Machine-learning estimates, not calculations

At the surrogate r²SCAN+rVV10 level, SrCaSn (001) with an Al (111) overlayer (remark: this method failed a lab check: work of separation) shows an interface separation energy of 1.1 J m⁻².

According to surrogate r²SCAN+rVV10, Pm-3m LaZn(110) on Pm-3m NdCd(111) has an interface separation energy of 1.8 J m⁻².

At the surrogate r²SCAN+rVV10 level, C2/c Pd5B2(100) on R-3c NaNO3(10-11) (remark: this method failed a lab check: work of separation) shows an interface separation energy of 0.6 J m⁻².

At the surrogate r²SCAN+rVV10 level, P42/mnm RuO2(110) on P6/mmm NdGa2(0001) shows an interface separation energy of 4.6 J m⁻².

According to surrogate r²SCAN+rVV10, AlP (110) with a Pt₃Ge (101) overlayer (remark: this method failed a lab check: work of separation) has an interface separation energy of 2 J m⁻².

At the surrogate r²SCAN+rVV10 level, BaH₂ (100) with a ScAl₃ (100) overlayer (remark: this method failed a lab check: work of separation) shows an interface separation energy of 1.2 J m⁻².

According to surrogate r²SCAN+rVV10, Au (100) with an Ir₄Si₅ (001) overlayer has an interface separation energy of 2.8 J m⁻².

According to surrogate r²SCAN+rVV10, SrSe (100) with a Zr₃O (11-23) overlayer (remark: this method failed a lab check: work of separation) has an interface separation energy of 1 J m⁻².

At the surrogate r²SCAN+rVV10 level, Ag (100) with an YZn (100) overlayer shows an interface separation energy of 2.3 J m⁻².

According to surrogate r²SCAN+rVV10, CuZn(110) on BaO(001) (rock salt structure) (remark: this method failed a lab check: a work of adhesion's change between two substrates) has a work of interfacial separation per unit area of 0.9 J m⁻².

At the surrogate r²SCAN+rVV10 level, Bi₂TeO₅ (100) with a Hf₃Al₃C₅ (0001) overlayer (remark: this method failed a lab check: work of separation) shows an interface separation energy of 1.9 J m⁻².

At the surrogate r²SCAN+rVV10 level, HgCdO₂ (11-1) with a TbTe (100) overlayer (remark: this method failed a lab check: work of separation) shows an interface separation energy of 2.2 J m⁻².

According to surrogate r²SCAN+rVV10, RbDyO₂ (10-14) with an Ir₃Si₄ (100) overlayer (remark: this method failed a lab check: work of separation) has an interface separation energy of 1.3 J m⁻².

According to surrogate r²SCAN+rVV10, AgCl (100) with a BaNbO₃ (100) overlayer (remark: this method failed a lab check: work of separation) has an interface separation energy of 1.4 J m⁻².

According to surrogate r²SCAN+rVV10, Bi₂Te₂Se (0001) with a ZnP₂ (001) overlayer has an interface separation energy of 0.3 J m⁻².

According to surrogate r²SCAN+rVV10, P63/mmc Ti2AlN(0001) on P-3m1 NiTe2(0001) has an interface separation energy of 3 J m⁻².

At the surrogate r²SCAN+rVV10 level, Te (10-10) with a V₂AlC (10-10) overlayer (remark: this method failed a lab check: work of separation) shows an interface separation energy of 1.4 J m⁻².

According to surrogate r²SCAN+rVV10, P4/nmm BaHCl(001) on P-4m2 AlInAs2(100) [zincblende (110)] has an interface separation energy of 0.2 J m⁻².

At the surrogate r²SCAN+rVV10 level, Pm-3m VRh3(100) on Pm-3m HoMg(100) shows an interface separation energy of 4.3 J m⁻².

At the surrogate r²SCAN+rVV10 level, KH (110) with a SnWO₄ (010) overlayer shows an interface separation energy of 1.1 J m⁻².

At the surrogate r²SCAN+rVV10 level, Sr₂Nb₂O₇ (010) with an AgAlS₂ (101) overlayer shows an interface separation energy of 0.6 J m⁻².

According to surrogate r²SCAN+rVV10, I4/mmm BaO2(001) on P42/nmc HgI2(001) has an interface separation energy of 0.3 J m⁻².

According to surrogate r²SCAN+rVV10, Mg₄Nb₂O₉ (0001) with a LiGa (111) overlayer (remark: this method failed a lab check: work of separation) has an interface separation energy of 1.4 J m⁻².

At the surrogate r²SCAN+rVV10 level, tetragonal YSi₂ (103) with a Ni₃C (11-23) overlayer shows an interface separation energy of 3.4 J m⁻².

According to surrogate r²SCAN+rVV10, Nb₃Se₄ (11-20) with a PtTe (0001) overlayer has an interface separation energy of 0.4 J m⁻².

At the surrogate r²SCAN+rVV10 level, SrCaSi (001) with a Tm₂O₂S (0001) overlayer shows an interface separation energy of 1.1 J m⁻².

According to surrogate r²SCAN+rVV10, C2/c BiO2(111) on F-43m CuI(110) has an interface separation energy of 0.7 J m⁻².

At the surrogate r²SCAN+rVV10 level, Pm-3n W(100) on Fm-3m SrSe(100) (remark: this method failed a lab check: work of separation) shows an interface separation energy of 1.3 J m⁻².

At the surrogate r²SCAN+rVV10 level, NbRuSb (110) with a MoP (10-11) overlayer (remark: this method failed a lab check: work of separation) shows an interface separation energy of 3.2 J m⁻².

According to surrogate r²SCAN+rVV10, Fm-3m K2Pt(111) on Pnma LaGaO3(110) has an interface separation energy of 1.1 J m⁻².

According to surrogate r²SCAN+rVV10, HoRh (100) with an AlB2-type YSi₂ (10-10) overlayer has an interface separation energy of 4 J m⁻².

According to surrogate r²SCAN+rVV10, Pm-3n V3Si(110) on Fm-3m NdTe(100) has an interface separation energy of 2.4 J m⁻².